Estimates for ideal, clean interfaces

Q: What does ML-predicted r2SCAN+rVV10 give for DyH$_{2}$ (110) [Fm-3m] grown on PtIn$_{2}$ (110) [Fm-3m]?
A: The work of separation is 1.63 J/m².

Task: estimate the ML-predicted r2SCAN+rVV10 result for NiSi (111) [Pnma] grown on AgInTe$_{2}$ (110) [I-42d] (remark: this method failed a lab check: work of separation).
Answer: work of separation 1.46 J/m²

Q: What does ML-predicted r2SCAN+rVV10 give for TaIr$_{3}$ (100) [Pm-3m] grown on YIr$_{2}$ (111) [Fd-3m]?
A: The work of separation is 4.44 J/m².

Q: What does ML-predicted r2SCAN+rVV10 give for Ti$_{2}$O (0001) [P-3m1] grown on W (111) [Im-3m]?
A: The work of separation is 5.6 J/m².

Q: What does ML-predicted r2SCAN+rVV10 give for Zr$_{2}$InN (0001) [P6$_{3}$/mmc] grown on BaWO$_{4}$ (001) [I4$_{1}$/a] (remark: this method failed a lab check: work of separation)?
A: The work of separation is 1.49 J/m².

Q: What does ML-predicted r2SCAN+rVV10 give for Pb$_{2}$OClF (010) [Cmme] grown on BaZnF$_{4}$ (010) [Cmc2$_{1}$]?
A: The work of separation is 0.26 J/m².

Q: What does ML-predicted r2SCAN+rVV10 give for Ti$_{3}$AlN (100) [Pm-3m] grown on LaS (100) [Fm-3m]?
A: The work of separation is 1.88 J/m².

Q: What does ML-predicted r2SCAN+rVV10 give for Fd-3m LuRh2(111) on Pm-3m TiIr3(111)?
A: The work of separation is 4.81 J/m².

Task: estimate the ML-predicted r2SCAN+rVV10 result for ScAs (100) [Fm-3m] grown on WO$_{3}$ (001) [P4/nmm] (remark: this method failed a lab check: work of separation).
Answer: work of separation 1.05 J/m²

Task: estimate the ML-predicted r2SCAN+rVV10 result for Sb (0001) [R-3m] grown on CaF$_{2}$ (111) [Fm-3m] (remark: this method failed a lab check: work of separation).
Answer: work of separation 0.23 J/m²

Q: What does ML-predicted r2SCAN+rVV10 give for CoAl (110)/ZrC (001) (remark: this method has passed no lab check, and failed one on pairs that react)?
A: The work of separation is 2.58 J/m².

Q: What does ML-predicted r2SCAN+rVV10 give for P6322 Ni3N(0001) on F-43m GaP(111)A (remark: this method failed a lab check: work of separation)?
A: The work of separation is 2.82 J/m².